Surrogate-model predictions

Calculations on a film of orthorhombic Ag2GeO3 (010) on cubic BaSnO3 (110) with ML-estimated r²SCAN+rVV10 yield a work per unit area to separate the interface into two free surfaces of 1.45 J m-2. Calculations on I4/mmm MoSi2(110) on Cmcm ZrTe5(010) with ML-estimated r²SCAN+rVV10 yield a work per unit area to separate the interface into two free surfaces of 0.9 J m-2. Calculations on a film of tetragonal YSi2 (001) on rhombohedral NaYS2 (0001) with ML-estimated r²SCAN+rVV10 (remark: this method failed a lab check: work of separation) yield a work per unit area to separate the interface into two free surfaces of 0.4 J m-2. With ML-estimated r²SCAN+rVV10, we obtain for a film of face-centered cubic Au (111) on NaCl-type TbN (100) (remark: this method failed a lab check: work of separation) a work per unit area to separate the interface into two free surfaces of 1.61 J m-2. Calculations on Na(110) on KMgF3(110) (cubic perovskite structure) with ML-estimated r²SCAN+rVV10 (remark: this method failed a lab check: a work of adhesion's change between two substrates) yield a reversible work per unit area to separate the interface into two free surfaces of 0.39 J m-2. Calculations on P21/c MoO2(010) on Fm-3m Rh(111) with ML-estimated r²SCAN+rVV10 yield a work per unit area to separate the interface into two free surfaces of 2.18 J m-2. Calculations on a film of rutile-type IrO2 (110) on tetragonal ScVO4 (110) with ML-estimated r²SCAN+rVV10 (remark: this method failed a lab check: work of separation) yield a work per unit area to separate the interface into two free surfaces of 1.63 J m-2. With ML-estimated r²SCAN+rVV10, we obtain for a film of face-centered cubic Pb (110) on hexagonal CaIn2P2 (0001) (remark: this method failed a lab check: work of separation) a work per unit area to separate the interface into two free surfaces of 1.35 J m-2. With ML-estimated r²SCAN+rVV10, we obtain for a film of face-centered cubic Th (111) on rhombohedral MgPSe3 (0001) (remark: this method failed a lab check: work of separation) a work per unit area to separate the interface into two free surfaces of 2.24 J m-2. With ML-estimated r²SCAN+rVV10, we obtain for I4/mmm La2BiO2(103) on Fm-3m Ir(100) a work per unit area to separate the interface into two free surfaces of 2.52 J m-2. With ML-estimated r²SCAN+rVV10, we obtain for a film of cubic NdSe (100) on cubic LaS (100) a work per unit area to separate the interface into two free surfaces of 1.54 J m-2. With ML-estimated r²SCAN+rVV10, we obtain for a film of orthorhombic FeP2 (010) on trigonal SiO2 (10-11) a work per unit area to separate the interface into two free surfaces of 1.66 J m-2. Calculations on a film of cubic SrS (100) on rhombohedral RbIO3 (11-20) with ML-estimated r²SCAN+rVV10 yield a work per unit area to separate the interface into two free surfaces of 0.51 J m-2. Calculations on a film of tetragonal MoSi2 (001) on hexagonal Hf3Al3C5 (0001) with ML-estimated r²SCAN+rVV10 yield a work per unit area to separate the interface into two free surfaces of 2.94 J m-2. Calculations on a film of WC-type ZrTe (10-11) on cubic Cu3Au (110) with ML-estimated r²SCAN+rVV10 yield a work per unit area to separate the interface into two free surfaces of 2.72 J m-2. With ML-estimated r²SCAN+rVV10, we obtain for Fm-3m Au(110) on Pbcn FeAl3Si2(001) a work per unit area to separate the interface into two free surfaces of 3.42 J m-2. Calculations on Cmce Ga(001) on C2/m Zn2V2O7(110) with ML-estimated r²SCAN+rVV10 (remark: this method failed a lab check: work of separation) yield a work per unit area to separate the interface into two free surfaces of 0.6 J m-2. Calculations on P4/mmm MnIr(101) on I-4 InPS4(100) with ML-estimated r²SCAN+rVV10 (remark: this method failed a lab check: work of separation) yield a work per unit area to separate the interface into two free surfaces of 1.58 J m-2. With ML-estimated r²SCAN+rVV10, we obtain for a film of cubic Fe (110) on body-centered cubic W (111) a work per unit area to separate the interface into two free surfaces of 4.85 J m-2. With ML-estimated r²SCAN+rVV10, we obtain for YVO4 (100) covered by Sn (100) (remark: this method failed a lab check: a work of adhesion's change between two substrates) a reversible work per unit area to separate the interface into two free surfaces of 0.43 J m-2. Calculations on Fm-3m ErSb(100) on P63/mmc MoTe2(0001) with ML-estimated r²SCAN+rVV10 (remark: this method failed a lab check: work of separation) yield a work per unit area to separate the interface into two free surfaces of 0.45 J m-2. With ML-estimated r²SCAN+rVV10, we obtain for a film of hexagonal Ta5N6 (0001) on rhombohedral NiCl2 (0001) (remark: this method failed a lab check: work of separation) a work per unit area to separate the interface into two free surfaces of 0.89 J m-2. Calculations on a film of cubic Cu3Au (111) on hexagonal BeO (0001)A with ML-estimated r²SCAN+rVV10 (remark: this method failed a lab check: work of separation) yield a work per unit area to separate the interface into two free surfaces of 1.86 J m-2. With ML-estimated r²SCAN+rVV10, we obtain for a film of rhombohedral MoS2 (0001) on trigonal SnS2 (0001) a work per unit area to separate the interface into two free surfaces of 0.27 J m-2.